Output of a DFT surrogate for possibly hypothetical materials (not first-principles results).

ML-r²SCAN+rVV10 gives Cu (111)/Ta2Si (112) a vertical distance across the interface of 1.8 Å.
ML-HSE gives C10H20N4Pd4P (space group P-1) an estimated band gap in the presence of spin-orbit coupling of 2.6 eV.